Machine-learning estimates, not calculations

compound  method  work of separation (WoS) [J/m2]
Im-3m K(100) on I4/m Ti5Te4(110)  estimated r2SCAN+rVV10  0.48
Fm-3m PbS(110) on P63mc BeO(11-20)  estimated r2SCAN+rVV10  0.38